Machine-learning estimates, not calculations

compound, space group, system, method, remark, result
monoclinic HfO2, -, N interstitial next to substitutional La on the Hf site, estimated HSE06, -, association energy for La_Hf(-1) + N_i(-3) → La_Hf–N_i(-4) -0.17 eV
wurtzite GaN, -, Lu occupying one Ga site and Ge on the Ga sublattice side by side, ML-HSE06, -, neutral complex dissociation energy 0.04 eV
zinc-blende GaAs, -, Ta_Ga-V_Ga complex, ML-estimated HSE06, -, charge-conserving binding energy for Ta_Ga(+1) + v_Ga(-2) → Ta_Ga–v_Ga(-1) 1.57 eV
4H-SiC, -, Br_C-V_C pair, ML-HSE06, shallow levels aren't counted, "+3/+2 level, VBM-referenced 1.1 eV"
beta-Ga2O3, C2/m, C at a Ga site paired with substitutional Zn on the Ga sublattice, ML-predicted HSE06, -, binding energy with pair and constituents neutral 3.95 eV
alpha-Al2O3, -, C at an Al site next to a Se atom occupying an O site, surrogate HSE06, -, "complex binding energy, C_Al(0) + Se_O(0) → C_Al–Se_O(0) 1.88 eV"
silicon, -, H_i-Li_i pair, surrogate HSE06, shallow levels aren't counted, thermodynamic +2/0 level above the valence band 0.09 eV
wurtzite AlN, -, single Fe atom replacing Al as a nearest neighbour of the Ga-on-N substitution, ML-estimated HSE06, -, pair binding energy at total charge -1 1.33 eV
diamond, -, Sn atom occupying a C site next to a Mn_i interstitial, estimated HSE06, shallow levels aren't counted, ε(0/-1) measured down from the conduction band edge 0.43 eV
zinc-blende SiGe, F-43m, "Sn_Ge-C_i pair, an ordered alloy", estimated HSE06, shallow levels aren't counted, 0/-1 level relative to the VBM 0.92 eV
cubic BN, -, interstitial oxygen beside niobium at a boron site, ML-HSE06, shallow levels aren't counted, +1/0 thermodynamic level (from VBM) 2.46 eV
baddeleyite (ZrO2), -, complex of molybdenum on the zirconium site and yttrium replacing a zirconium atom, surrogate HSE06, shallow levels aren't counted, transition level above valence band (-1/-2) 4.71 eV
Cu2O, Pn-3m, "S migration by the interstitial mechanism, cuprite, charge 0", ML-predicted HSE06, -, hopping barrier for long-range diffusion 0.62 eV
"crystalline InGaZnO4, with Ga and Zn ordered in rows", -, Ag at an In site next to a Mg_In substitution, ML-HSE06, -, defect-pair binding energy for Ag_In(+1) + Mg_In(0) → Ag_In–Mg_In(+1) 0.44 eV
Ge, Fd-3m, "interstitial ruthenium diffusion, diamond-cubic, charge +3", estimated r2SCAN, -, migration barrier 0.98 eV
A-La2O3, -, single C atom replacing La with Hf substituting for La as its nearest neighbour, estimated HSE06, -, energy released by the reaction C_La(-3) + Hf_La(+1) → C_La–Hf_La(-2) 0.98 eV